1. Sc2NbCo2 (Immm): ML-r²SCAN estimated band gap 0.0 eV
2. BaWTeO5F2 (P21/c), interstitial H: ML-r²SCAN with HSE06 band edges (remark: further charges may be stable) transition level above valence band (+1/0) 3.3 eV
3. anti-Ruddlesden-Popper Ca4P2O(001) with a cubic SrHg(100) overlayer: ML-r²SCAN+rVV10 with HSE06 band edges (remark: this method failed a lab check) electron barrier 0.7 eV
4. As3Po2 (R-3m), (01-15) surface: ML-rev-vdW-DF2 surface energy 0.3 J/m2
5. Mn6Cu10Ag2Sn3Ir9 (Cmcm): ML-r²SCAN formation energy -0.2 eV/atom
6. Ca2CrO3Cl (P4/nmm): ML-HSE06, on the structure from r²SCAN electronic permittivity 3.7
7. niobium diselenide/1L-MoSSe (S side down): ML-r²SCAN+rVV10 unrelaxed work of separation 0.3 J/m²
8. amorphous In38Al22Sn21Si19 oxide: ML-r²SCAN+rVV10 (remark: a learned potential made the glass) Young's modulus 109 GPa